Ag2O3Pt (Fddd), T = 300 K by ML-r2SCAN => percent of heat-carrying phonon scattering due to four-phonon processes 17.8